# Properties predicted by machine learning for materials that may not exist (not calculations)

Cs<sub>3</sub>SbSe<sub>3</sub> in P2<sub>1</sub>3, Cs_Sb–Sb_Cs double antisite, charge: 0 by ML-r2SCAN+rVV10 => E<sub>f</sub> (close antisite pair) 1.39 eV
In6FeSe2 in P-62m by ML-r²SCAN => plasma energy 2.78 eV
Hf3Zr5Ti4Ga2Fe18Co in C2/m by ML-r²SCAN => enthalpy of formation -0.20 eV/atom
a-(SiO<sub>2</sub>)<sub>0.686</sub>(Al<sub>2</sub>O<sub>3</sub>)<sub>0.183</sub>(GeO<sub>2</sub>)<sub>0.13</sub> by ML-r2SCAN+rVV10 (remark: a learned potential made the glass) => dens. 2.57 g/cm³